These calculated values have been blurred a little, so none is exact

α-quartz GeO2 in P3_121, vacancy–H complex (V_Ge–H_i) by approximate HSE (remark: v_Ge–H_i(+1) can rearrange into a lower defect; v_Ge–H_i can rearrange into a lower defect) => transition level below conduction band (+1/0) 3.4 eV
bixbyite In2O3 in Ia-3, Al on In's site next to interstitial H by approximate HSE => binding energy (positive if they attract) (Fermi level at the conduction band's bottom) 0.3 eV
gallium oxide Ga2O3 in C2/m, Mg interstitial migration, β-phase, q=+2 by approximate r²SCAN => migration barrier (along [0 1 0]) 1.02 eV
quartz (SiO2) in P3_221, Ge–Sn complex (GeSi–SnSi) by approximate HSE => binding energy (positive if they attract) (between neutral defects) -0.02 eV
monoclinic HfO2, Ti–O complex (Ti_Hf–O_i) by approximate HSE => binding energy (positive if they attract) (Ti_Hf(0) + O_i(0) → Ti_Hf–O_i(0)) -0.27 eV
zinc telluride ZnTe in F-43m, N–vacancy complex (NTe–VZn) by approximate HSE (remark: N_Te–v_Zn(+1) can rearrange into a lower defect; the host may rearrange around N_Te–v_Zn(+1); N_Te–v_Zn can rearrange into a lower defect) => transition level above valence band (+1/0) 0.29 eV
hexagonal La2O3 in P-3m1, Si on La's site next to Sr on La's site by approximate HSE => binding energy (positive if they attract) (Si_La(-1) + Sr_La(-1) → Si_La–Sr_La(-2)) 0.49 eV
ZrSiO4 in I41/amd, vacancy of Zr next to interstitial H by approximate HSE (remark: the host may rearrange around v_Zr–H_i(+2); a lower state of v_Zr–H_i(+2) may be missing; the host may rearrange around v_Zr(+1); a lower state of v_Zr(+1) may be missing) => binding energy (positive if they attract) (v_Zr(+1) + H_i(+1) → v_Zr–H_i(+2)) 1.31 eV
4H-SiC, vacancy–vacancy complex (VC–VC) by approximate HSE => binding energy (positive if they attract) (v_C(+1) + v_C(+1) → v_C–v_C(+2)) 1.44 eV
magnesium oxide MgO in Fm-3m, Ga–Ti complex (GaMg–TiMg) by approximate HSE => binding energy (positive if they attract) (Ga_Mg(-1) + Ti_Mg(0) → Ga_Mg–Ti_Mg(-1)) 0.1 eV
diamond cubic Si, B–Se complex (BSi–SeSi) by approximate HSE => binding energy (positive if they attract) (B_Si(-1) + Se_Si(+2) → B_Si–Se_Si(+1)) 0.27 eV
zinc-blende InP in F-43m, Cd on In's site next to a vacancy of P by approximate HSE => binding energy (positive if they attract) (Cd_In(-1) + v_P(+1) → Cd_In–v_P(0)) 0.75 eV